Estimates from a network trained on simulations for known or invented materials (not simulated directly):

We ran ML-r2SCAN on a-Co63Mo7B30 (remark: a learned potential made the glass) and found that its average CN is 11.9.
We ran ML-r2SCAN on non-crystalline Mo57W36N7 (remark: a learned potential made the glass) and found that its average CN is 12.4.
When non-crystalline Si53C10N37 (at.%, density 2.691 g/cm³) is calculated with ML-r2SCAN+rVV10 (remark: a learned potential made the glass; the potential biases the coordination), the average CN is 3.6.
When non-crystalline Zn9Si39As6S46 is calculated with ML-r2SCAN+rVV10 (remark: a learned potential made the glass), the average CN is 3.1.